Calculated results with some random noise added

[approximate HSE06 hybrid DFT] o-hafnium oxide [Pca21, No. 29], complex formed by Hf-site Mg and an O vacancy: charge-state transition level (2-/-) referenced to the VBM = 4.49 eV
[approximate HSE06 hybrid DFT] ordered Hf0.5Zr0.5O2 [Pc, No. 7], complex formed by Hf-site Mg and Zr-site Y, compositionally ordered alloy (remark: the host may rearrange around Mg_Hf–Y_Zr(+1); the host may rearrange around Mg_Hf(+1); a lower state of Mg_Hf(+1) may be missing): pair binding energy (Mg_Hf[+] + Y_Zr[0] -> (Mg_Hf-Y_Zr)[+], > 0 is attractive) = 0.54 eV
[approximate HSE06 hybrid DFT] monoclinic ZrO2 [P21/c], La on Zr's site next to N on O's site: charge-state transition level (0/+) referenced to the VBM = 2 eV
[approximate HSE06 hybrid DFT] wurtzite gallium nitride, complex formed by N-site O and Ga-site Sc: pair binding energy (neutral defects, > 0 is attractive) = 0.59 eV